{"formula": "CaLaRh10", "sg": "Pmmm", "xc": "ML-r²SCAN", "quasi-static Q_LSPR (−ε1/ε2) at 633 nm": 0.69}
{"formula": "triclinic TiCo₂BaSb", "sg": "P1̄", "xc": "ML-r²SCAN", "quasi-static Q_LSPR (−ε1/ε2) at 633 nm": 0.01}